Estimates for ideal, clean interfaces

{"compound": "Mg (101̄0)/hexagonal YSi₂ (101̄1) interface", "method": "ML-r2SCAN+rVV10", "work of separation W_sep [J m-2]": 1.46}
{"compound": "LaCu₂ (101̄1)/CaMg₂N₂ (101̄1) interface", "method": "ML-r2SCAN+rVV10", "remark": "this method failed a lab check: work of separation", "work of separation W_sep [J m-2]": 1.11}
{"compound": "VTc (100)/Nb₃S₄ (101̄0) interface", "method": "ML-r2SCAN+rVV10", "work of separation W_sep [J m-2]": 2.75}
{"compound": "Cr (110)/Al-terminated 211 MAX-type Ta₂AlC (0001) interface", "method": "ML-r2SCAN+rVV10", "remark": "this method has passed no lab check, and failed one on pairs that react", "work of separation W_sep [J m-2]": 3.74}
{"compound": "In (101)/rhombohedral oxyfluoride-type YOF (0001) interface", "method": "ML-r2SCAN+rVV10", "remark": "this method failed a lab check: a work of adhesion's change between two substrates", "work of separation W_sep [J m-2]": 0.31}
{"compound": "Ag₃Sn (100)/YCu₅ (101̄0) interface", "method": "ML-r2SCAN+rVV10", "work of separation W_sep [J m-2]": 2.18}
{"compound": "Cu₃Au (100)/Pb (100) interface", "method": "ML-r2SCAN+rVV10", "work of separation W_sep [J m-2]": 1.92}
{"compound": "LaMg (100)/Al₂TiO₅ (010) interface", "method": "ML-r2SCAN+rVV10", "remark": "this method failed a lab check: work of separation", "work of separation W_sep [J m-2]": 1.62}
{"compound": "K (110)/W-terminated tungsten carbide-type WC (0001) interface", "method": "ML-r2SCAN+rVV10", "remark": "this method has passed no lab check, and failed one on pairs that react", "work of separation W_sep [J m-2]": 1.04}
{"compound": "BaPd (111)/Lu (0001) interface", "method": "ML-r2SCAN+rVV10", "work of separation W_sep [J m-2]": 2.12}
{"compound": "RuB₂ (100)/FeB (001) interface", "method": "ML-r2SCAN+rVV10", "work of separation W_sep [J m-2]": 3.43}
{"compound": "YMg (110)/Sc₅Si₃ (0001) interface", "method": "ML-r2SCAN+rVV10", "work of separation W_sep [J m-2]": 2.19}
{"compound": "Im-3m W(110) on R3m Sb2TeSe2(0001)", "method": "ML-r2SCAN+rVV10", "remark": "this method failed a lab check: work of separation", "work of separation W_sep [J m-2]": 2.27}
{"compound": "Pt (110)/Mo₃Si (110) interface", "method": "ML-r2SCAN+rVV10", "work of separation W_sep [J m-2]": 6.23}
{"compound": "ZrSi (010)/BaSnO₃ (100) interface", "method": "ML-r2SCAN+rVV10", "remark": "this method failed a lab check: work of separation", "work of separation W_sep [J m-2]": 1.77}
{"compound": "PdCu₃ (100)/TbHg (110) interface", "method": "ML-r2SCAN+rVV10", "work of separation W_sep [J m-2]": 2.97}